{"formula": "La10S19", "sg": "No. 86", "xc": "ML-vdW-DF3-opt2", "formation energy [eV per atom]": -2.07}
{"formula": "CaCoPd2O6", "sg": "R-3", "xc": "ML-r2SCAN", "formation energy [eV per atom]": -1.24}